{"compound": "Au5Cd8", "space_group": "I-43m", "method": "ML-r2SCAN", "intraband plasma frequency [eV]": 5.32}
{"compound": "cubic MgZr", "space_group": "F-43m", "method": "ML-r2SCAN", "intraband plasma frequency [eV]": 2.83}